Calculated results with some random noise added

Task: estimate the approximate HSE06 result for a H_i interstitial beside the oxygen vacancy in corundum (Al2O3) (remark: the atom fills the vacancy).
Answer: location of ε(+3/+1) above the valence band edge 1.77 eV

Q: What does approximate HSE06 give for a single N atom replacing O as a nearest neighbour of the Ta_Hf substitutional defect in polar orthorhombic HfO2 (remark: some electrons of N_O–Ta_Hf(-3) may be the host's own)?
A: The (-1/-3) level measured from the valence band maximum is 5.53 eV.

Task: estimate the approximate HSE06 result for Y occupying one Zr site immediately neighbouring Sc on the Hf sublattice in HfZrO4 (space group Pc) (an ordered alloy) (remark: the host may rearrange around Sc_Hf–Y_Zr(+2); the host may rearrange around Sc_Hf–Y_Zr(+1)).
Answer: +2/+1 ionization level above the VBM 0.63 eV

Q: What does approximate HSE06 give for substitutional As on the Si site and a vacant Si site on neighbouring sites in 4H-SiC (remark: As_Si–v_Si(+1) can rearrange into a lower defect; As_Si–v_Si(0) can rearrange into a lower defect; As_Si–v_Si can rearrange into a lower defect)?
A: The +1/0 thermodynamic level (from VBM) is 0.38 eV.